Surrogate-model predictions for real and hypothetical materials

At the ML-r2SCAN level, amorphous SiO2/HfO2 with an oxide layer of 75% Ti and 25% Sr (remark: a learned potential made the glass; this method failed a lab check; the HfO2 is largely crystalline) shows a ΔVt of -0.39 V.

At the ML-r²SCAN+rVV10 level, amorphous boron-carbon-nitrogen (21 at.% B, 70 at.% C and 9 at.% N, density 1.739 g/cm³) (remark: a learned potential made the glass) shows an energy of formation from the elements of 0.3 eV per atom.

According to ML-PBEsol+SOC, La7MgSi8Ni8 [No. 147] has a ρ(300 K) of 110 μΩ·cm.

At the ML-r2SCAN level, a (111)-oriented Ni2Fe3Co surface [No. 212] shows a vacuum work function of 4.3 eV.

According to ML-r2SCAN, Hg2Ge2AsP3 [No. 5] has a total (electronic + ionic) dielectric constant of 21.

At the ML-r2SCAN level, Ta5Mn4Cr5Fe4P8 [P4/mmm] shows an unscreened plasma frequency of 1.9 eV.

According to ML-PBEsol, Si8POs16Au7 [P-3m1] has a formation enthalpy of -0.1 eV per atom.

According to ML-r2SCAN, the Sr–Cu antisite pair in Sr2Cu5F14 [No. 15] (charge: 0) has a total energy change on exchanging the positions of two nearby atoms of 1.8 eV.

According to ML-r²SCAN+rVV10, amorphous In11Ca68S21 (remark: a learned potential made the glass) has a mass density (ρ) of 2.4 g/cm^3.

According to ML-r2SCAN, YNi6Pt24Pb [P4/mmm] has an elastic shear modulus of 68 GPa.

According to ML-r²SCAN+rVV10, Li2SnNpS4 [P-1] has an effective hole mass of 0.7 mₑ.

According to ML-r2SCAN, Na3Sr3Cd [No. 44] has an estimated band gap E_g of 0.0 eV.

At the ML-r2SCAN level, NbPd12Al3 [P4/mmm] shows a formation enthalpy of -0.6 eV per atom.

According to ML-DD-RSH-CAM, a nitrogen antisite on the indium site in zinc-blende InN (remark: further charges may be stable) has an acceptor ionization energy (0/-) of 1.2 eV.

According to ML-r2SCAN, Zn2BO2As [R-3m] has an effective hole mass of 0.7 mₑ.

At the ML-r2SCAN level, PdSn4/InAs(110) shows an interface energy per unit area of 0.5 J/m2.

According to ML-r2SCAN, Tb11Y5O24 [C2] has a m_e* of 0.6 mₑ.

At the ML-r2SCAN level, Sr8Cd3Ag2IrPd3 [No. 115] shows an average linear thermal expansion coefficient at room temperature of 17 ppm/°C.

According to ML-r²SCAN+rVV10, double-layer TaCoTe4 (remark: this method failed a lab check) has a work of separation W_sep of 0.36 J/m2.

According to ML-r²SCAN+rVV10, orthorhombic YSi(001) on top of cubic CaTe(100) (remark: this method failed a lab check) has a W_sep of 0.7 J/m2.

According to ML-r2SCAN, Sr3PaO6 [No. 14] has an unscreened plasma frequency of 0.5 eV.

According to ML-HSE06, the (001) surface of P2S3 [P-1] (from the bulk band edges) has an ionization potential (IP) of 6.4 eV.

According to ML-r2SCAN, amorphous Sn84Ge11Si5 oxide (remark: a learned potential made the glass) has an ε(0) of 14.

At the ML-r2SCAN level, amorphous cobalt-zirconium-boron (72 at.% Co, 6 at.% Zr and 22 at.% B) (remark: a learned potential made the glass) shows an energy of formation from the elements of 0.0 eV per atom.